Estimated by a model fitted to DFT

Formula; Method; Remark; W_sep [J m⁻²]
titanium aluminide (101) on a rutile-structured silica(100) substrate; surrogate r2SCAN+rVV10; this method failed a lab check: a work of adhesion's change between two substrates; 0.83
film of silicon nitride (10-10) (P63/m) on potassium hydride (110) (Fm-3m); surrogate r2SCAN+rVV10; -; 1.45
film of scandium trialuminide (110) (Pm-3m) on Co2AlSi2(01-11) (P-3m1); surrogate r2SCAN+rVV10; -; 2.89
film of SrMg2As2(0001) (P-3m1) on silicon carbide (110) (F-43m); surrogate r2SCAN+rVV10; -; 1.19